# Neural-network predictions for possibly hypothetical materials (not calculations)

With ML-r2SCAN, we obtain for Br2HgSiO4 [Pmn2_1] an estimated ∂E_g/∂(ln V) of -0.8 eV.

With ML-r2SCAN, we obtain for Ca5Ti2N6 [P-1] an estimated ∂E_g/∂(ln V) of -2.5 eV.

With ML-r2SCAN, we obtain for Ba2YNbTe6 [R-3] an estimated ∂E_g/∂(ln V) of 1.3 eV.

Calculations on CaMg2ZrNiSnO8 [C2] with ML-r2SCAN+U yield an estimated ∂E_g/∂(ln V) of -2.4 eV.

With ML-r2SCAN+rVV10, we obtain for CsAgS6 [P-1] an estimated ∂E_g/∂(ln V) of 1.2 eV.

With ML-r2SCAN+rVV10, we obtain for BaLaCuTeSe2 [Cmcm] an estimated ∂E_g/∂(ln V) of 0.0 eV.

With ML-r2SCAN+rVV10, we obtain for Cd4MnSe5 [I-4] an estimated ∂E_g/∂(ln V) of -2.1 eV.

Calculations on Cu3NbTeSe3 [R3m] with ML-r2SCAN yield an estimated ∂E_g/∂(ln V) of 1.1 eV.

Calculations on Ca6Hg2As5O18 [Fddd] with ML-r2SCAN yield an estimated ∂E_g/∂(ln V) of -0.3 eV.

Calculations on Ca2CoF6 [Cmce] with ML-r2SCAN+U yield an estimated ∂E_g/∂(ln V) of 0.3 eV.

Calculations on Hf8Sn7Ru3NO44 [P3m1] with ML-r2SCAN yield an estimated ∂E_g/∂(ln V) of -0.4 eV.

With ML-r2SCAN, we obtain for ScAl2GaO6 [Cc] an estimated ∂E_g/∂(ln V) of -7.6 eV.